Estimates, from a fitted model

Columns: ML-estimated Debye temperature θ_D [K]; ML-estimated total thermal conductivity [W/(m K)]; ML-estimated average volume per atom [Å³/atom]; ML-estimated formation enthalpy [eV atom⁻¹]; ML-estimated highest optical phonon frequency [cm⁻¹]
Ni<sub>2</sub>YGe<sub>2</sub> 349 23.2 16.0 -0.70 271
SrMnP<sub>2</sub>O<sub>8</sub> 468 3.03 12.3 -2.61 1151
GeS2Ta 274 17.4 18.7 -0.94 421
RbHBr4O11 218 1.11 15.7 -0.29 1326
Ir<sub>0.58</sub>Cr<sub>0.0108</sub>Rh<sub>0.3492</sub>Se<sub>2</sub> 233 3.29 18.9 -0.43 266
Ga9Ru13 374 14.7 13.9 -0.26 284
PbAgNa<sub>2</sub> 166 18.6 25 -0.18 189
MoO<sub>6</sub>S<sub>2</sub> 257 3.35 15.2 -1.44 1175
Na<sub>0.6</sub>Mn<sub>0.95</sub>Zn<sub>0.05</sub>O<sub>2</sub> (space group P6<sub>3</sub>/mmc, no. 194) 456 3.51 11.3 -2.02 698
Gd<sub>3</sub>SbO<sub>7</sub> (space group Fm-3m, no. 225) 439 1.65 13.5 -3.23 770
Re<sub>2</sub>Mo<sub>4</sub>Se<sub>8</sub> (space group R-3, no. 148) 216 5.8 20 -0.61 338
Sr<sub>2</sub>YGeO<sub>6</sub> 503 3.38 13.4 -3.13 763
Zr<sub>0.62</sub>Nb<sub>0.38</sub> 183 12.7 21 -0.06 221
B<sub>4</sub>Dy<sub>0.01</sub>Rh<sub>4</sub>Y<sub>0.99</sub> 505 16.7 11.6 -0.61 681
Ba<sub>0.42</sub>Ni<sub>4</sub>Sb<sub>10.36</sub>Sn<sub>1.64</sub> 254 12.1 23 -0.25 222
NbSc 289 27.9 21 -0.04 195